Machine-learning estimates, not calculations

Within ML-estimated r2SCAN+rVV10, a SrAg₅(0001)/LiCoO₂(0001) stack (remark: this method failed a lab check: work of separation) is found to have a work of separation of 1.2 J/m².
Fm-3m TiC(100) on Cmcm Fe3Al2Si4(010) was studied in ML-estimated r2SCAN+rVV10, where its work of separation equals 2.3 J/m².
a film of Ce(111) on CoSi(001) was studied in ML-estimated r2SCAN+rVV10 (remark: this method has passed no lab check, and failed one on pairs that react), where its work of separation equals 3.4 J/m².
I4/mcm SrS2(112) on P-421m AgYTe2(100) was studied in ML-estimated r2SCAN+rVV10, where its work of separation equals 0.4 J/m².
Within ML-estimated r2SCAN+rVV10, Fm-3m NiSi2(111) on F-43m DyNiSb(100) (remark: this method failed a lab check: work of separation) is found to have a work of separation of 2.2 J/m².
Within ML-estimated r2SCAN+rVV10, a film of Sr(001) on TaSi₂(112̄1) (remark: this method has passed no lab check, and failed one on pairs that react) is found to have a work of separation of 1.6 J/m².
Within ML-estimated r2SCAN+rVV10, an In(001)/Pd₃B(110) stack is found to have a work of separation of 2.8 J/m².
a GaAs(110)/PbBrF(001) stack was studied in ML-estimated r2SCAN+rVV10, where its work of separation equals 0.2 J/m².
a Ti₅Te₄(110)/Hf₃Te₂(001) stack was studied in ML-estimated r2SCAN+rVV10, where its work of separation equals 0.4 J/m².
an InN(112̄0)/KMnF₃(100) stack was studied in ML-estimated r2SCAN+rVV10, where its work of separation equals 1.8 J/m².
a Pd₇Se₄(010)/CdP₂(100) stack was studied in ML-estimated r2SCAN+rVV10 (remark: this method failed a lab check: work of separation), where its work of separation equals 1.6 J/m².
Within ML-estimated r2SCAN+rVV10, a Sn(100)/TaO₂(101) stack is found to have a work of separation of 1.1 J/m².
a BeTe(110)/CuGaSe₂(103) stack was studied in ML-estimated r2SCAN+rVV10, where its work of separation equals 0.4 J/m².
Within ML-estimated r2SCAN+rVV10, a bcc W(110)/LuTaO₄(010) stack (remark: this method failed a lab check: work of separation) is found to have a work of separation of 1.1 J/m².
Within ML-estimated r2SCAN+rVV10, C2/c Pd5B2(100) on P-3m1 Ho2O2Se(01-11) (remark: this method failed a lab check: work of separation) is found to have a work of separation of 1.3 J/m².
a BaSi₂O₅(100)/NaCl(100) stack was studied in ML-estimated r2SCAN+rVV10, where its work of separation equals 0.3 J/m².
a Ti₂GaC(0001)/Pr₂O₂S(0001) stack was studied in ML-estimated r2SCAN+rVV10 (remark: this method failed a lab check: work of separation), where its work of separation equals 2.2 J/m².
Within ML-estimated r2SCAN+rVV10, a TaO₂(100)/FePt(001) stack is found to have a work of separation of 3 J/m².
Within ML-estimated r2SCAN+rVV10, P21/c LaTaO4(100) on F-43m CuBr(110) is found to have a work of separation of 0.6 J/m².
a ZrB₁₂(110)/RuAl(110) stack was studied in ML-estimated r2SCAN+rVV10, where its work of separation equals 4.7 J/m².
R-3m Ti8C5(01-12) on P63/mmc Pm(0001) was studied in ML-estimated r2SCAN+rVV10, where its work of separation equals 2.6 J/m².
a Zr₅Si₃(101̄0)/YOF(0001) stack was studied in ML-estimated r2SCAN+rVV10 (remark: this method failed a lab check: work of separation), where its work of separation equals 1 J/m².
I4/mcm CoSn2(110) on Cmc21 MoP2(010) was studied in ML-estimated r2SCAN+rVV10, where its work of separation equals 2 J/m².
Within ML-estimated r2SCAN+rVV10, a GdNbO₄(110)/CaF₂(111) stack is found to have a work of separation of 0.8 J/m².
Within ML-estimated r2SCAN+rVV10, a TaN(101̄1) [P6̄m2]/CoGe(110) stack is found to have a work of separation of 4 J/m².
a Ti₅Si₃(101̄1)/V₆Si₅(011) stack was studied in ML-estimated r2SCAN+rVV10, where its work of separation equals 4.1 J/m².
Within ML-estimated r2SCAN+rVV10, an Y₂S₃(101̄)/CaCl₂(100) stack is found to have a work of separation of 0.7 J/m².
a NiO(100)/LiI(110) stack was studied in ML-estimated r2SCAN+rVV10, where its work of separation equals 0.4 J/m².
a NiB(010)/Ho₂O₃(110) stack was studied in ML-estimated r2SCAN+rVV10 (remark: this method failed a lab check: work of separation), where its work of separation equals 1.2 J/m².
Ama2 Sr2SnS4(100) on P42/nmc ZrO2(001) was studied in ML-estimated r2SCAN+rVV10, where its work of separation equals 0.6 J/m².
a monoclinic MoO₂(101̄)/TeO₃(0001) stack was studied in ML-estimated r2SCAN+rVV10 (remark: this method failed a lab check: work of separation), where its work of separation equals 4 J/m².
Within ML-estimated r2SCAN+rVV10, an YGa₂(101̄1)/Pd₃S(001) stack is found to have a work of separation of 2.9 J/m².